{"compound": "orthorhombic Sr2CoSi3", "space_group": "Pnma", "method": "ML-DFT-r2SCAN", "magnetisation [T]": 0.00}
{"compound": "CaFe2O6", "space_group": "C2/m", "method": "ML-r²SCAN+U", "magnetisation [T]": 0.00}